Machine-learning estimates, not calculations

One Cu atom in an interstitial position paired with an extra Cl atom between lattice sites at nearest-neighbour distance in silicon was studied in ML-HSE06, where its E_B (neutral) equals 0.88 eV.